Machine-learning estimates for known or invented materials.

At the ML-r²SCAN with HSE06 band edges level, Sb on Ge's site in Ag2BeGeSe4 (space group I-4) (remark: further charges may be stable) shows a transition level above valence band (0/-1) of 1.36 eV.

According to ML-r2SCAN meta-GGA, a-As0.18Se0.82 (remark: a learned potential made the glass) has a static dielectric constant of 9.4.

According to ML-r2SCAN meta-GGA, As6P4O25 (space group P4/n) has an electronic permittivity of 3.12.

According to ML-r2SCAN meta-GGA, Ba4CaIn4O13 (space group R32) has an electronic permittivity by r2SCAN of 4.43.

At the ML-r²SCAN+rVV10 level, ordered K0.5Li0.5YCl4 (space group Cmmm) shows an estimated band gap of 4.63 eV.

According to ML-r²SCAN+rVV10, CSSe3(100) (space group Pnma) has a surface energy of 0.17 J/m2.

At the ML-HSE06 hybrid DFT level, amorphous Ga9Ge6Se85 (remark: a learned potential made the glass) shows an estimated gap without tail states of 2.03 eV.

According to ML-r²SCAN+rVV10, Ag2SnTe3 (space group P2_1/c) has a mean electron mass of 0.227 m_e.